ML estimates (not calculations)

Task: estimate the ML-r²SCAN result for HgMg2BiNa7TeO12 in C2, no. 5.
Answer: isotopically pure average lattice thermal conductivity at 300 K (r2SCAN, BTE) 2.40 W m⁻¹ K⁻¹